Surrogate-model predictions

## 4H-SiC in P63mc, Ge on C's site next to Sc on Si's site
ML-hybrid DFT (HSE06) results
binding energy (positive if they attract) (Ge_C(+1) + Sc_Si(0) → Ge_C–Sc_Si(+1)): 0.9 eV